Estimated by a model fitted to DFT

With ML-r2SCAN+rVV10, we obtain for Sr(101̄0) on a Pd(110) substrate a work of separation of 3.43 J/m².
Calculations on R-3m Al4C3(0001) on R-3m TlBiTe2(0001) with ML-r2SCAN+rVV10 yield a work of separation of 0.36 J/m².
Calculations on RuAl₂(101) on a GaS(0001) substrate with ML-r2SCAN+rVV10 yield a work of separation of 0.46 J/m².
Calculations on MnF₂(100) on a Zn₂V₂O₇(111) substrate with ML-r2SCAN+rVV10 yield a work of separation of 0.65 J/m².
With ML-r2SCAN+rVV10, we obtain for NdGaO₃(100) on a HfO₂(010) (Pbca) substrate a work of separation of 2.63 J/m².
Calculations on RuAl(110) on a La₂O₂Te(102) substrate with ML-r2SCAN+rVV10 (remark: this method failed a lab check: work of separation) yield a work of separation of 1.13 J/m².
With ML-r2SCAN+rVV10, we obtain for R3m GeTe(11-20) on C2/m SrBi2O4(100) a work of separation of 0.34 J/m².
With ML-r2SCAN+rVV10, we obtain for LaRu₂(111) on a RuAl₂(001) substrate (remark: this method failed a lab check: work of separation) a work of separation of 2.49 J/m².
With ML-r2SCAN+rVV10, we obtain for tetragonal YSi₂(101) on a NbIr₃(100) substrate a work of separation of 5.01 J/m².
Calculations on a Pt₃Sn(111)/NiSi(111) stack with ML-r2SCAN+rVV10 (remark: this method has passed no lab check, and failed one on pairs that react) yield a work of separation of 3.12 J/m².
Calculations on Fd-3m MgCu2(100) on Pm-3m HoMg(100) with ML-r2SCAN+rVV10 yield a work of separation of 2.69 J/m².
With ML-r2SCAN+rVV10, we obtain for V₂GaC(101̄0) on a ScNiBi(110) substrate (remark: this method failed a lab check: work of separation) a work of separation of 1.65 J/m².
Calculations on P4/mbm V3B2(110) on R-3m RbDyO2(0001) with ML-r2SCAN+rVV10 (remark: this method failed a lab check: work of separation) yield a work of separation of 0.69 J/m².
Calculations on Al(100) on a TiSb₂(101) substrate with ML-r2SCAN+rVV10 yield a work of separation of 1.54 J/m².
Calculations on SrCaSi(101) on a ZnCl₂(110) substrate with ML-r2SCAN+rVV10 yield a work of separation of 1.39 J/m².
With ML-r2SCAN+rVV10, we obtain for P4/mmm CuAu(001) on Fm-3m Rb2TeCl6(100) (remark: this method failed a lab check: work of separation) a work of separation of 0.45 J/m².
With ML-r2SCAN+rVV10, we obtain for Fd-3m Si(111) on C2/c LuNbO4(010) a work of separation of 1.2 J/m².
With ML-r2SCAN+rVV10, we obtain for a Be(0001)/corundum-type In₂O₃(112̄0) stack (remark: this method failed a lab check: a work of adhesion's change between two substrates) a work of separation of 2.17 J/m².
With ML-r2SCAN+rVV10, we obtain for ZrTe₃(101̄) on a WP₂(111) substrate a work of separation of 1.12 J/m².
Calculations on Ag(110) on a Rb₂CaH₄(001) substrate with ML-r2SCAN+rVV10 (remark: this method failed a lab check: work of separation) yield a work of separation of 0.65 J/m².
With ML-r2SCAN+rVV10, we obtain for La₄Ti₃O₁₂(101̄4) on a CaHCl(001) substrate a work of separation of 0.39 J/m².
With ML-r2SCAN+rVV10, we obtain for Ta₃Al₂C(100) on a Nb₃S₄(101̄0) substrate a work of separation of 2.46 J/m².
With ML-r2SCAN+rVV10, we obtain for cubic GeTe(100) on a LaSF(101) substrate a work of separation of 0.95 J/m².
With ML-r2SCAN+rVV10, we obtain for RbO(001) on a K₂PtCl₄(201) substrate a work of separation of 0.3 J/m².